Estimated by a model fitted to DFT

Q: What does estimated HSE06 give for the nearest-neighbour pair of N occupying one O site and the O interstitial in α-quartz SiO2 (remark: shallow levels aren't counted)?
A: The energy of the +1/0 transition above the valence band top is 1.83 eV.

Task: estimate the estimated HSE06 result for the Be_i defect and substitutional Te on the C site on neighbouring sites in C in Fd-3m.
Answer: binding energy (positive if they attract) (Te_C(+2) + Be_i(+1) → Te_C–Be_i(+3)) -1.88 eV

Q: What does ML-estimated HSE06 give for a nearest-neighbor pair of Sr substituting for Ga and substitutional In on the Ga sublattice in beta-Ga2O3 in C2/m?
A: The binding energy (positive if they attract) (In_Ga(0) + Sr_Ga(+1) → In_Ga–Sr_Ga(+1)) is 0.02 eV.

Q: What does ML-HSE06 give for an extra N atom between lattice sites paired with Re on the Zr sublattice at nearest-neighbour distance in monoclinic ZrO2 (remark: shallow levels aren't counted)?
A: The transition level for +4/+2 relative to the VBM is 1.69 eV.

Task: estimate the ML-estimated HSE06 result for fluorine replacing an oxygen atom next to niobium on the hafnium site in m-HfO2.
Answer: binding energy for F_O(+1) + Nb_Hf(0) → F_O–Nb_Hf(+1) 0.04 eV

Q: What does ML-estimated HSE06 give for Zn on the Ge sublattice with one Ga atom in place of a host Ge atom as its nearest neighbour in diamond-cubic Ge (remark: shallow levels aren't counted)?
A: The E(-2/-3) − E_VBM is 0.5 eV.

Task: estimate the ML-HSE06 result for the Lu-on-C substitution directly beside the V_Si defect in zinc-blende SiC.
Answer: binding energy (positive if they attract) (Fermi level at the valence band's top) 4.76 eV

Task: estimate the surrogate HSE06 result for B at a site normally held by Al and the Sr-on-Al substitution on neighbouring sites in wurtzite AlN.
Answer: binding energy (positive if they attract) (B_Al(0) + Sr_Al(-1) → B_Al–Sr_Al(-1)) 0.62 eV

Task: estimate the ML-predicted HSE06 result for the Fe_Al-Mg_Al pair in alpha-Al2O3 (remark: shallow levels aren't counted).
Answer: transition level above valence band (-1/-2) 4.77 eV

Task: estimate the ML-estimated HSE06 result for Ru migration by the interstitial mechanism in ZnSe in F-43m (zinc-blende, charge +1).
Answer: migration barrier 0.65 eV

Task: estimate the surrogate HSE06 result for As at a site normally held by Hf and a single Si atom replacing O on neighbouring sites in Hf0.5Zr0.5O2 in hafnia's polar orthorhombic form, with Hf and Zr in alternate (001) planes (remark: shallow levels aren't counted).
Answer: thermodynamic charge transition level (-1/-3) from the valence band 4.19 eV

Q: What does estimated HSE06 give for Re occupying one W site in the first coordination shell of Nb on the W sublattice in bulk 2H-WSe2?
A: The binding energy (positive if they attract) (Nb_W(-1) + Re_W(+1) → Nb_W–Re_W(0)) is 0.36 eV.

Q: What does ML-estimated HSE06 hybrid DFT give for a monovacancy neighboring vanadium in an interstitial position in silicon-I?
A: The pairing energy for V(Si)′ + vanadiumᵢ× ⇌ (V(Si)–vanadiumᵢ)′ (positive if bound) is 3.01 eV.

Task: estimate the surrogate HSE06 result for interstitial In carrying total charge +3 in wurtzite BeO.
Answer: migration energy 1.7 eV

Q: What does ML-estimated HSE06 give for substitutional Ag on the Ge site paired with a single N interstitial at nearest-neighbour distance in quartz-type GeO2?
A: The binding energy (positive if they attract) (Fermi level at the conduction band's bottom) is -1.64 eV.

Task: estimate the estimated HSE06 result for the O-on-S substitution adjacent to the In-on-W substitution in 2H-WS2.
Answer: binding energy (positive if they attract) (Fermi level at the valence band's top) 0.41 eV

Q: What does ML-estimated HSE06 give for C on B's site next to interstitial O in cubic BAs in F-43m (remark: shallow levels aren't counted)?
A: The position of the +1/0 level above the VBM is 1.31 eV.

Q: What does estimated HSE06 give for the nearest-neighbour configuration of one Mn atom in an interstitial position and Mo occupying one In site in bixbyite In2O3?
A: The charge-conserving binding energy for Mo_In(+3) + Mn_i(+3) → Mo_In–Mn_i(+6) is -2.82 eV.

Q: What does estimated r2SCAN give for F on Rh moving with a neighbouring V_Rh in fcc Rh?
A: The activation energy for migration is 1.1 eV.

Task: estimate the estimated HSE06 result for Ca in place of one In atom paired with a Li atom occupying an In site in InGaZnO4 in P2/m (an ordered alloy).
Answer: binding energy (positive if they attract) (Ca_In(-1) + Li_In(0) → Ca_In–Li_In(-1)) 0.46 eV

Q: What does ML-r2SCAN give for the In_Ni–V_Ni complex in orthorhombic NiSi?
A: The long-range migration barrier is 2.45 eV.

Task: estimate the surrogate HSE06 result for interstitial He atoms with charge 0 in zinc-blende InP.
Answer: migration barrier 0.86 eV

Task: estimate the surrogate HSE06 result for Ag on Si's site next to B on Si's site in β-Si3N4 in P63/m.
Answer: energy released by the reaction Ag_Si(-2) + B_Si(-1) → Ag_Si–B_Si(-3) -0.42 eV

Task: estimate the ML-estimated r2SCAN result for the +2 state of Ge interstitial in Y3Al5O12 in Ia-3d (garnet).
Answer: migration barrier 0.81 eV